Calculated results with some random noise added

baddeleyite-type hafnium dioxide, H–La complex (H_i–La_Hf) by approximate HSE => E(0/-2) - E_VBM 4.47 eV